These calculated values have been blurred a little, so none is exact.

This section concerns In_Al or In_Ga at the AlAs/GaAs(001) interface (2D concentration of 0.78×10¹⁴ atoms per cm²), whose ΔE_seg (AlAs bulk → interface) in approximate DFT-r2SCAN is 0.1 eV.
The approximate DFT-HSE06 prediction for the maximum E_saddle among steps that move the dopant of diffusion of O-site Cl via O vacancies in hafnium(IV) silicate (I41/amd, #141, zircon-type, charge state +3) is 3.2 eV.
The approximate DFT-HSE06 value of the dopant energy in bulk AlN relative to bulk GaN for bismuth substituted for nitrogen at the interface of AlN grown on GaN(0001) (2D concentration of 2.85×10¹⁴ atoms per cm²) is 1.8 eV.
System: diffusion of Ni-site Ti via Ni vacancies in nickel monosilicide (Pnma, #62, orthorhombic) (remark: The lowest form has the vacancy as far from the guest as the definition allows, so they may repel, and be kept together only by the definition); functional: approximate DFT-r2SCAN; barrier to migration in the [0 1 0] direction: 1.78 eV.
[approximate DFT-HSE06] The pair binding energy (positive if bound) for neutral defects for N on Ge's site next to P on Ge's site in diamond-cubic Ge (Fd-3m) is about 1.6 eV.
What does approximate DFT-r2SCAN give for the W_sep (unrelaxed) of Nb3Ti on amorphous HfO2 (remark: a learned potential made the glass)? about 3.64 J/m2.
With approximate r²SCAN+rVV10 with HSE06 band edges, the valence band discontinuity ΔE_v (positive if higher in BaTiO3) for the rhombohedral BaTiO3(11-20)/orthorhombic ThS2(011) interface is about -2.1 eV.
